Estimates for ideal, clean interfaces

## cubic Pb (111)/cubic ScAl3 (100) stack
surrogate r²SCAN+rVV10 results
W_sep: 1.5 J/m^2